Predictions of a model fitted to DFT for known or invented materials (not simulated directly):

We ran ML-r2SCAN with hybrid band edges on an a-SrO/4H-SiC gate stack (remark: a learned potential made the glass; this method failed a lab check) and found that its CBO (SrO minus 4H-SiC) is -0.78 eV.
We ran ML-r2SCAN with hybrid band edges on amorphous Nb2Ge2O9 on GaSb (remark: a learned potential made the glass; this method failed a lab check) and found that its CBO (Nb2Ge2O9 minus GaSb) is 1.14 eV.
We ran ML-r2SCAN with hybrid band edges on an a-PrO/4H-SiC gate stack (remark: a learned potential made the glass; this method failed a lab check; 4f levels left out) and found that its CBO (PrO minus 4H-SiC) is -0.35 eV.
When an a-SmPO4/Ga2AsP gate stack is calculated with ML-r2SCAN with hybrid band edges (remark: a learned potential made the glass; this method failed a lab check; 4f levels left out), the CBO (SmPO4 minus Ga2AsP) is 2.89 eV.
When an a-Zr2N2O9/4H-SiC gate stack is calculated with ML-r2SCAN with hybrid band edges (remark: a learned potential made the glass; this method failed a lab check), the CBO (Zr2N2O9 minus 4H-SiC) is 0.69 eV.
When an a-Dy0.8Hf0.2O1.6/SiGe gate stack is calculated with ML-r2SCAN with hybrid band edges (remark: a learned potential made the glass; this method failed a lab check; 4f levels left out), the CBO (Dy0.8Hf0.2O1.6 minus SiGe) is 2.00 eV.
We ran ML-r2SCAN with hybrid band edges on an a-Sc0.9Sn0.1O1.55/Ge gate stack (remark: a learned potential made the glass; this method failed a lab check) and found that its CBO (Sc0.9Sn0.1O1.55 minus Ge) is 2.35 eV.
When an a-Sr0.7Al0.3O0.84N0.21/GaN gate stack is calculated with ML-r2SCAN with hybrid band edges (remark: a learned potential made the glass; this method failed a lab check), the CBO (Sr0.7Al0.3O0.84N0.21 minus GaN) is 0.91 eV.
When an a-Ga0.9Ca0.1O1.45/Ge gate stack is calculated with ML-r2SCAN with hybrid band edges (remark: a learned potential made the glass; this method failed a lab check), the CBO (Ga0.9Ca0.1O1.45 minus Ge) is 0.55 eV.
We ran ML-r2SCAN with hybrid band edges on amorphous La0.7Ta0.3O1.8 on monolayer WS2 (remark: a learned potential made the glass; this method failed a lab check) and found that its CBO (La0.7Ta0.3O1.8 minus WS2) is 3.05 eV.
We ran ML-r2SCAN with hybrid band edges on an a-Ca0.7La0.3O1.15/1L-MoSe2 gate stack (remark: a learned potential made the glass; this method failed a lab check) and found that its CBO (Ca0.7La0.3O1.15 minus MoSe2) is 2.99 eV.
We ran ML-r2SCAN with hybrid band edges on an a-Hf0.9Sr0.1O1.9/InAlAs2 gate stack (remark: a learned potential made the glass; this method failed a lab check) and found that its CBO (Hf0.9Sr0.1O1.9 minus InAlAs2) is 1.91 eV.
We ran ML-r2SCAN with hybrid band edges on an a-TiZrS4/1L-MoTe2 gate stack (remark: a learned potential made the glass; this method failed a lab check) and found that its CBO (TiZrS4 minus MoTe2) is 0.24 eV.
We ran ML-r2SCAN with hybrid band edges on amorphous Zr0.8Er0.2O1.9 on GaN (remark: a learned potential made the glass; this method failed a lab check; 4f levels left out) and found that its CBO (Zr0.8Er0.2O1.9 minus GaN) is 1.37 eV.
We ran ML-r2SCAN with hybrid band edges on an a-Nb0.6Hf0.4O1.67N0.42/Ge7Sn gate stack (remark: a learned potential made the glass; this method failed a lab check) and found that its CBO (Nb0.6Hf0.4O1.67N0.42 minus Ge7Sn) is 1.37 eV.
When amorphous Si0.6La0.4O1.8 on InP is calculated with ML-r2SCAN with hybrid band edges (remark: a learned potential made the glass; this method failed a lab check), the CBO (Si0.6La0.4O1.8 minus InP) is 3.57 eV.
We ran ML-r2SCAN with hybrid band edges on an a-B0.6Ta0.4O1.9/1L-MoS2 gate stack (remark: a learned potential made the glass; this method failed a lab check) and found that its CBO (B0.6Ta0.4O1.9 minus MoS2) is 1.49 eV.
When amorphous Ba0.7La0.3O1.15 on Si is calculated with ML-r2SCAN with hybrid band edges (remark: a learned potential made the glass; this method failed a lab check), the CBO (Ba0.7La0.3O1.15 minus Si) is 0.96 eV.
We ran ML-r2SCAN with hybrid band edges on an a-Ga0.7Lu0.3O1.5/1L-WS2 gate stack (remark: a learned potential made the glass; this method failed a lab check) and found that its CBO (Ga0.7Lu0.3O1.5 minus WS2) is 0.67 eV.
When an a-B0.9Ga0.1O1.5/Si gate stack is calculated with ML-r2SCAN with hybrid band edges (remark: a learned potential made the glass; this method failed a lab check), the CBO (B0.9Ga0.1O1.5 minus Si) is 3.15 eV.
When amorphous In2Si2O7 on GaSb is calculated with ML-r2SCAN with hybrid band edges (remark: a learned potential made the glass; this method failed a lab check), the CBO (In2Si2O7 minus GaSb) is 0.58 eV.
We ran ML-r2SCAN with hybrid band edges, after melting in r2SCAN on an a-Hf2Y2O7/Ge gate stack (remark: this method failed a lab check) and found that its CBO (Hf2Y2O7 minus Ge) is 2.72 eV.
When amorphous Hf0.9Zr0.1O2 on GaAs is calculated with ML-r2SCAN with hybrid band edges (remark: a learned potential made the glass; this method failed a lab check), the CBO (Hf0.9Zr0.1O2 minus GaAs) is 2.02 eV.
When an a-Ca0.7Ga0.3O1.15/Ge7Sn gate stack is calculated with ML-r2SCAN with hybrid band edges (remark: a learned potential made the glass; this method failed a lab check), the CBO (Ca0.7Ga0.3O1.15 minus Ge7Sn) is 2.30 eV.
When an a-Ga2Hf2O7/1L-MoTe2 gate stack is calculated with ML-r2SCAN with hybrid band edges (remark: a learned potential made the glass; this method failed a lab check), the CBO (Ga2Hf2O7 minus MoTe2) is 0.93 eV.
When an a-Ir0.8Si0.2O2/4H-SiC gate stack is calculated with ML-r2SCAN with hybrid band edges (remark: a learned potential made the glass; this method failed a lab check), the CBO (Ir0.8Si0.2O2 minus 4H-SiC) is 0.43 eV.
We ran ML-r2SCAN with hybrid band edges on amorphous Hf0.8Y0.2O1.16N0.5 on 4H-SiC (remark: a learned potential made the glass; this method failed a lab check) and found that its CBO (Hf0.8Y0.2O1.16N0.5 minus 4H-SiC) is 0.12 eV.
We ran ML-r2SCAN with hybrid band edges on an a-Al0.7Ca0.3O1.35/4H-SiC gate stack (remark: a learned potential made the glass; this method failed a lab check) and found that its CBO (Al0.7Ca0.3O1.35 minus 4H-SiC) is 0.78 eV.
We ran ML-r2SCAN with hybrid band edges on an a-Hf0.9Ga0.1O1.42N0.35/GaN gate stack (remark: a learned potential made the glass; this method failed a lab check) and found that its CBO (Hf0.9Ga0.1O1.42N0.35 minus GaN) is 1.33 eV.
When an a-Ti0.9La0.1O1.95/4H-SiC gate stack is calculated with ML-r2SCAN with hybrid band edges (remark: a learned potential made the glass; this method failed a lab check), the CBO (Ti0.9La0.1O1.95 minus 4H-SiC) is -0.40 eV.
When amorphous HfO2 on InGaP2 is calculated with ML-r2SCAN with hybrid band edges (remark: a learned potential made the glass; this method failed a lab check), the CBO (HfO2 minus InGaP2) is 2.02 eV.
When amorphous Ti1O1.71P0.19 on 4H-SiC is calculated with ML-r2SCAN with hybrid band edges (remark: a learned potential made the glass; this method failed a lab check), the CBO (Ti1O1.71P0.19 minus 4H-SiC) is -0.22 eV.